{"compound": "Zr2RhO5", "space_group": "R-3m", "system": "neutral Zr vacancy, Zr-rich", "method": "ML-r²SCAN", "formation enthalpy [eV]": 7.35}
{"compound": "Fe(110)/PbF2(111) stack", "method": "ML-r²SCAN+rVV10 with HSE06 band edges", "n-type SBH [eV]": 2.25}
{"compound": "CuAl(10-1) deposited on HfS2(0001)", "method": "ML-r²SCAN+rVV10 with HSE06 band edges", "remark": "this method failed a lab check", "n-type SBH [eV]": 0.23}
{"compound": "In2Te2S", "space_group": "Imm2, orthorhombic", "system": "(110)-oriented surface, from the bulk band edges", "method": "ML-r²SCAN+rVV10", "VBM depth below vacuum [eV]": 5.96}